Predictions of a model fitted to DFT for real and hypothetical materials

ML-DFT-r2SCAN predicts that Zn7Cd3Sn6O22 [P1] has a predicted VBM–CBM gap of 1.54 eV.

ML-r2SCAN+rVV10 with HSE06 band edges predicts that cubic C(110) grown on trigonal MgI2(0001), fit 2 has a valence-band edge of the film above that of the substrate of -0.01 eV.

ML-DFT-HSE06 gives calcium silicon nitride [P41212] a predicted VBM–CBM gap of 4.69 eV.

ML-DFT-r2SCAN predicts that SrPd5Ge3 [Cmcm] has a room-temperature resistivity of 46.2 μΩ cm.

ML-DFT-r2SCAN predicts that CsNaCl2F8 [C2/m] has a hole effective mass m_h* of 11.3 m₀.

ML-DFT-r2SCAN gives amorphous SiO2/HfO2 with an oxide layer of 75% Sc and 25% Na (remark: a learned potential made the glass; this method failed a lab check; the HfO2 is largely crystalline) a ΔV_th of -0.622 V.

ML-DFT-r2SCAN gives Ba2Ta5Nb10O32 [P-1] a bulk modulus K of 153 GPa.

ML-DFT-r2SCAN predicts that the Ni–Cu exchange defect in Ni3CuSi4 [P21/m] (charge: 0) has an E_f (close antisite pair) of 0.11 eV.

ML-HSE06 + spin-orbit coupling gives ZnSTe (Te fraction 0.3125)/InGaAs (In fraction 0.5), strained to GaSb (001) (remark: this method failed a lab check) a valence-band edge of the first layer above that of the second layer of -0.36 eV.

ML-r2SCAN+rVV10 gives an Os(0001) contact to 1L InSe a work of separation without relaxation of 2.15 J/m2.

ML-r2SCAN with HSE06 band edges gives a v_Ca center in CaY3Zn2AgS8 [I-42d] (under the most favorable growth conditions for the defect) (remark: further charges may be stable) a ΔH_f (E_F = E_VBM + E_g/2) of 0.28 eV.

ML-DFT-r2SCAN predicts that BaAl6B6H12 [P1] has a hole effective mass m_h* of 1.73 m₀.

ML-DFT-r2SCAN predicts that Pd and Sr on each other's sites in SrPd2Ge4 [Fddd] (charge: 0) has an E_f (close antisite pair) of 2.75 eV.

ML-DFT-r2SCAN gives a neutral O vacancy in Nd2Zr3O8Cl2 [R3m] (O-rich) an E_f of 6.22 eV.

ML-DFT-r2SCAN gives Ca6InCuAg2Au2 [Pmm2] a bare plasma frequency ω_pl of 4.06 eV.

ML-HSE06 + spin-orbit coupling predicts that In0.5Al0.25Ga0.25As/In0.875Al0.125As0.1875P0.8125 on InP(001) (remark: this method failed a lab check) has a conduction-band edge of the second layer above that of the first layer of 0.13 eV.